Machine-learning estimates, not calculations

baddeleyite-type hafnia, pair made of Hf-site Lu and the N interstitial; surrogate HSE06; E_bind (positive means attraction) for (Lu_Hf-N_i)²⁻ formed from Lu_Hf⁻ + N_i⁻ -0.07 eV